A fitted model's guesses for known or invented materials (not first-principles results).

According to ML-r2SCAN with HSE06 band edges, ScAu/zinc sulfide (110) (remark: this method failed a lab check) has an n-type barrier height of 1.0 eV. According to ML-r2SCAN+rVV10, Pd2BaP in I4_1/amd has a compression modulus of 80 GPa. At the ML-r2SCAN meta-GGA level, Ti3Sr2N4 in R-3m shows a ΔHf of -1.5 eV/atom. According to ML-DD-RSH-CAM, the point defect Ta_W in tungsten disulfide in R3m (remark: further charges may be stable) has a charge-state transition level (−/0) referenced to the VBM of 0.1 eV. At the ML-HSE06 hybrid DFT level, the point defect Se_Si in Cd2GeSiP4 in I-4 (remark: further charges may be stable) shows a charge-state transition level (0/+) referenced to the VBM of 0.9 eV. According to ML-HSE06 hybrid DFT, ZnAl2Ti3O10 in Amm2 has an ion-clamped dielectric constant of 4.1. At the ML-r2SCAN meta-GGA level, NbTi3Sb in P-1 shows a predicted VBM–CBM gap of 0.0 eV. According to ML-r2SCAN+D3, Si65Ge27Sb8 glass (remark: a learned potential made the glass) has a predicted E_gap (excl. tail states) of 1.6 eV. At the ML-r2SCAN meta-GGA level, amorphous Al51Hf35Ti14 oxide (remark: a learned potential made the glass) shows a static dielectric constant of 15. At the ML-r2SCAN+D3 level, Sb35Se33Te32 glass (remark: a learned potential made the glass) shows a predicted E_gap (excl. tail states) of 1.1 eV. At the ML-r2SCAN+rVV10 level, Ag2CeFr2Se4 in C2/m shows an effective mass (holes) of 1.3 mₑ. According to ML-r2SCAN+rVV10, As68Ge18Se14 glass (remark: a learned potential made the glass) has a dens. of 4.8 g/cm³. According to ML-r2SCAN meta-GGA, PdNb6Zr in P4mm has a plasma energy ħω_p of 5.1 eV. According to ML-r2SCAN+rVV10 with HSE06 band edges, cubic silicon(111) with a cubic strontium fluoride (111) overlayer, lattice match 2 has a valence band offset of the film with respect to the substrate of -5.8 eV. At the ML-HSE06 hybrid DFT level, LuPbBaTeO6 in P-1 shows a predicted VBM–CBM gap of 3.3 eV. According to ML-r2SCAN meta-GGA, Ba2NCl in R-3m has a me* of 0.6 mₑ. At the ML-r2SCAN meta-GGA level, the zirconia–V3Ru interface (remark: a learned potential made the glass; this method failed a lab check) shows an effective work function of the metal on the dielectric of 4.0 eV. At the ML-r2SCAN meta-GGA level, Ga4Y2Ba6O15 in P2/c shows an effective mass (holes) of 9 mₑ. At the ML-r2SCAN+rVV10 level, B2O3-P2O5 glass (molar ratio 76:24) (remark: a learned potential made the glass) shows an E of 40 GPa. According to ML-r2SCAN+rVV10, C14H8CuF4N4O4 in P-1 has a predicted VBM–CBM gap of 1.8 eV. At the ML-r2SCAN meta-GGA level, Cs2GeSb2 in Ibam shows a predicted VBM–CBM gap of 0.7 eV. At the ML model of the study of adsorption in HSE06 (starting from r2SCAN's structures) level, a (0001) slab of TcNiSbO7 in P-3 shows a hybrid-DFT (HSE06) adsorption energy for *S of 1.7 eV. At the ML-r2SCAN meta-GGA level, the Cl–H exchange defect in C12H26Cl2N2O2 in P-1 (charge: 0) shows a formation energy of a close antisite pair of 2.9 eV. According to ML-HSE06 + SOC, GaAs0.375Sb0.625/In0.0625Al0.9375As on In0.35Ga0.65As(001) (remark: this method failed a lab check) has a valence band offset of the first layer with respect to the second layer of 1.1 eV. According to ML-HSE06 + SOC, the In0.375Al0.4375Ga0.1875P/AlP0.6875As0.3125 heterojunction, (001) orientation, at the in-plane lattice constant of GaAs (remark: this method failed a lab check) has a valence band offset of the first layer with respect to the second layer of 0.1 eV. At the ML-r2SCAN meta-GGA level, RhCo2Ti2 in Cmcm shows a plasma energy ħω_p of 3.1 eV. At the ML-HSE06 hybrid DFT level, a (101) slab of FeSrBa2N3 in Pm (from the bulk band edges) shows an ionisation energy of 2.1 eV. At the ML-r2SCAN meta-GGA level, the point defect V_W^{0} in Pd7W in Fm-3m (W-rich regime) shows a defect formation enthalpy ΔHf of 0.3 eV. According to ML-r2SCAN+rVV10, the cubic dysprosium oxide (110)/cubic lead selenide (110) interface, lattice match 3 (remark: this method failed a lab check) has an interfacial work of separation of 0.7 J/m2. At the ML-HSE06 + SOC level, the Ga0.375In0.625P/aluminum antimonide heterojunction, (001) orientation, at the in-plane lattice constant of AlSb (remark: this method failed a lab check) shows a conduction band offset of the second layer with respect to the first layer of 1.1 eV. According to ML-r2SCAN meta-GGA, ZrCa3O in Pmn2_1 has a G of 21 GPa. According to ML-r2SCAN on a learned potential's paths, lanthanum diffusing interstitially in Ir3La6Sb in P2_1/m (path: the easiest) has an E_mig of 0.6 eV.